| Formula | Theory | Remark | CBM of the second layer relative to the first layer [eV] |
|---|---|---|---|
| β-Al1.25In0.25Ga0.5O3/β-Al0.25Ga1.75O3 on β-Al0.25In0.25Ga1.5O3(010) | an ML model of a dielectric-dependent hybrid with spin–orbit coupling | this method failed a lab check | -0.5 |
| β-Ga2O3/β-AlInxGa1−xO3 (x = 0.25) heterojunction, strained to β-Al1.25Ga0.75O3 (010) | an ML model of a dielectric-dependent hybrid with spin–orbit coupling | this method failed a lab check | 0.6 |
| β-Al0.25In0.5Ga1.25O3/β-Al1.25In0.5Ga0.25O3 heterojunction, strained to β-Al0.25In0.25Ga1.5O3 (010) | an ML model of a dielectric-dependent hybrid with spin–orbit coupling | this method failed a lab check | 0.7 |
| β-(AlxIn1−x)2O3 (x = 0.75)/β-(AlxGa1−x)2O3 (x = 0.25) heterojunction, strained to β-Ga2O3 (010) | an ML model of a dielectric-dependent hybrid with spin–orbit coupling | this method failed a lab check | -0.3 |
| SrxPb1−xHfO3 (x = 0.5)/KNbO3 heterojunction, strained to K0.5Na0.5NbO3 (001) | an ML model of a dielectric-dependent hybrid with spin–orbit coupling | this method failed a lab check | -1.8 |
| β-Al0.75In0.5Ga0.75O3/β-(AlxGa1−x)2O3 (x = 0.75) heterojunction, strained to β-Ga2O3 (−201) | an ML model of a dielectric-dependent hybrid with spin–orbit coupling | this method failed a lab check | 1.0 |
| KNbO3/Ba0.5Sr0.5Zr0.25Sn0.75O3 heterojunction, strained to SrHf0.25Ti0.75O3 (001) | an ML model of a dielectric-dependent hybrid with spin–orbit coupling | this method failed a lab check | 2.0 |
| KNbO3/AgTaxSb1−xO3 (x = 0.25) heterojunction, strained to AgTaO3 (001) | an ML model of a dielectric-dependent hybrid with spin–orbit coupling | this method failed a lab check | -0.3 |
| LaGa0.75Sc0.25O3/SrHfO3 on SrZrO3(001) | an ML model of a dielectric-dependent hybrid with spin–orbit coupling | this method failed a lab check | -0.1 |
| SrZrxHf1−xO3 (x = 0.25)/Sr0.5Pb0.5Hf0.25Ti0.75O3 heterojunction, strained to La0.5Bi0.5Al0.25In0.75O3 (001) | an ML model of a dielectric-dependent hybrid with spin–orbit coupling | this method failed a lab check | -2.1 |
| β-AlxSc1−xLuO3 (x = 0.75)/β-(AlxGa1−x)2O3 (x = 0.375) heterojunction, strained to β-Al0.25Ga1.75O3 (001) | an ML model of a dielectric-dependent hybrid with spin–orbit coupling | this method failed a lab check | -1.3 |
| PbZrO3/SrHfO3 heterojunction, strained to Sr0.5Pb0.5Zr0.25Ti0.75O3 (001) | an ML model of a dielectric-dependent hybrid with spin–orbit coupling | this method failed a lab check | 1.8 |
| BaxSr1−xHfO3 (x = 0.5)/KTaO3 heterojunction, strained to LaScO3 (001) | an ML model of a dielectric-dependent hybrid with spin–orbit coupling | this method failed a lab check | -2.0 |
| AgTaO3/SrSnO3 heterojunction, strained to SrZrO3 (001) | an ML model of a dielectric-dependent hybrid with spin–orbit coupling | this method failed a lab check | -0.2 |
| KTaxSb1−xO3 (x = 0.75)/AgTaO3 heterojunction, strained to BiInO3 (001) | an ML model of a dielectric-dependent hybrid with spin–orbit coupling | this method failed a lab check | 0.0 |
| KTaxNb1−xO3 (x = 0.25)/PbTiO3 heterojunction, strained to NdGaO3 (001) | an ML model of a dielectric-dependent hybrid with spin–orbit coupling | this method failed a lab check | 0.5 |
| β-Al0.75In0.5Ga0.75O3/β-Al1.25In0.5Ga0.25O3 heterojunction, strained to β-In0.5Ga1.5O3 (−201) | an ML model of a dielectric-dependent hybrid with spin–orbit coupling | this method failed a lab check | 0.4 |
| β-AlGaO3/β-Al1.5In0.5O3 on β-In0.25Ga1.75O3(010) | an ML model of a dielectric-dependent hybrid with spin–orbit coupling | this method failed a lab check | -0.2 |
| KxNa1−xSbO3 (x = 0.5)/KNbO3 heterojunction, strained to AgNbO3 (001) | an ML model of a dielectric-dependent hybrid with spin–orbit coupling | this method failed a lab check | 1.2 |
| β-AlGaO3/β-Al0.5In0.25Ga1.25O3 heterojunction, strained to β-Al1.25In0.25Ga0.5O3 (010) | an ML model of a dielectric-dependent hybrid with spin–orbit coupling | this method failed a lab check | -0.9 |
| PbTiO3/KSbO3 heterojunction, strained to Ba0.5Pb0.5TiO3 (001) | an ML model of a dielectric-dependent hybrid with spin–orbit coupling | this method failed a lab check | -2.4 |
| NaTaO3/PbZrO3 heterojunction, strained to LaScO3 (001) | an ML model of a dielectric-dependent hybrid with spin–orbit coupling | this method failed a lab check | 0.3 |
| KTaO3/NaSbO3 on YAl0.5Lu0.5O3(001) | an ML model of a dielectric-dependent hybrid with spin–orbit coupling | this method failed a lab check | -1.1 |
| K0.5Na0.5Ta0.75Nb0.25O3/Sr0.5Pb0.5Hf0.75Ti0.25O3 on KNbO3(001) | an ML model of a dielectric-dependent hybrid with spin–orbit coupling | this method failed a lab check | 0.9 |